Estimates from a network trained on simulations for known or invented materials (not first-principles results)

| Formula | Functional | Remark | Work of separation [J/m²] |
|---|---|---|---|
| Bi(0001)/VC(110) | ML-r2SCAN+rVV10 | this method failed a lab check | 1.52 |